1. Li5SiF9 (Pmc21): ML-DFT (r2SCAN) ion-clamped dielectric constant (r²SCAN) 1.9
2. BaFe$_2$O$_7$Sc$_2$ (R32): ML-r²SCAN+U and HSE06 ε$_{inf}$ 3.2